ML estimates (not first-principles results).

| Compound | Space group | Functional | Width of hyperbolic range [eV] |
|---|---|---|---|
| InZn₂RuBa | P4/mmm, no. 123 | ML-r2SCAN | 0.00 |
| AlNi₂Ag₃In₂ | Cm, no. 8 | ML-r2SCAN | 0.00 |